{"formula": "a-As14Sb86 (at.%)", "xc": "ML-r2SCAN+D3", "remark": "a learned potential made the glass", "formation energy [eV/atom]": 0.0}
{"formula": "amorphous Ti57Cu43 oxide", "xc": "ML-r2SCAN with HSE06's shift", "remark": "a learned potential made the glass; this method failed a lab check", "predicted Tauc gap [eV]": 3.7}
{"formula": "Be4N12OP6", "sg": "I-43m", "case": "Cl substitutional on O (Cl_O), in the growth limit that most favours this defect", "xc": "ML-r2SCAN with HSE06 band edges", "remark": "further charges may be stable", "formation energy with Fermi level in mid gap [eV]": 1.8}
{"formula": "a-WO3–Al2O3–SiO2–BaO (50.6 mol% WO3, 14.9 mol% Al2O3, 26.4 mol% SiO2, 8 mol% BaO)", "xc": "ML-r2SCAN+rVV10", "remark": "a learned potential made the glass", "formation energy [eV/atom]": -2.6}
{"formula": "rhombohedral Sb2TeSe2(0001)/trigonal La2O2Se(0001) interface", "xc": "ML-r2SCAN+rVV10", "remark": "this method failed a lab check", "work of separation [J/m²]": 0.3}
{"formula": "Gd2ScGa7Ge4", "sg": "P1", "xc": "ML-r2SCAN", "predicted band gap [eV]": 0.0}
{"formula": "a-Ge15As25Te54Se6 (at.%)", "xc": "ML-HSE06", "remark": "a learned potential made the glass", "predicted gap without tail states [eV]": 1.4}
{"formula": "Pr3Ni on amorphous ZrO2", "xc": "ML-r2SCAN", "remark": "a learned potential made the glass; this method failed a lab check", "effective work function [eV]": 3.6}
{"formula": "BeCd2Te3", "sg": "P31", "xc": "ML-r2SCAN+rVV10", "hole mass [m_e]": 0.6}
{"formula": "CuCr2NH2I (2L)", "xc": "ML-r2SCAN+rVV10", "remark": "this method failed a lab check", "work of separation [J/m²]": 0.36}
{"formula": "a-Si0.59La0.33Y0.08O0.79N0.67", "xc": "ML-r2SCAN", "remark": "a learned potential made the glass", "static dielectric constant": 15}
{"formula": "Mn9FeRu9", "sg": "I4/mcm", "case": "(101) surface", "xc": "ML-r2SCAN", "adsorption energy of O by r2SCAN [eV]": -1.2}